Machine-learning estimates, not calculations

ML-estimated r²SCAN+rVV10 predicts that SiGe(110) with an YNiSb(110) overlayer has a work of separation of 2.1 J/m².
ML-estimated r²SCAN+rVV10 predicts that Bi2OS2(001) with a Nb3Au(100) overlayer (remark: this method failed a lab check: work of separation) has a work of separation of 2.66 J/m².
ML-estimated r²SCAN+rVV10 predicts that La(001) on Mo-ended SrMoO3(001) (cubic perovskite structure) (remark: this method has passed no lab check, and failed one on pairs that react) has a work of separation of 2.27 J/m².
ML-estimated r²SCAN+rVV10 predicts that SnO(001) with a Th(110) overlayer (remark: this method failed a lab check: work of separation) has a work of separation of 1 J/m².
ML-estimated r²SCAN+rVV10 predicts that Immm Ti3B4(001) on Pnma PtSi(011) has a work of separation of 3.33 J/m².
ML-estimated r²SCAN+rVV10 predicts that LaInO3(001) covered by Zn(0001) (remark: this method failed a lab check: a work of adhesion's change between two substrates) has a work of separation of 0.93 J/m².
ML-estimated r²SCAN+rVV10 predicts that HfGe2(010) with a Mg(10-10) overlayer has a work of separation of 1.93 J/m².
ML-estimated r²SCAN+rVV10 gives Pt2Si(100) with a Mg(10-11) overlayer a work of separation of 2.83 J/m².